It is well established that the ML-estimated isotropic shear modulus of Nd0.1Ho0.9 is 31 GPa.

OK so CaDyFeCuO5 has an ML-estimated shear modulus G of 59 GPa.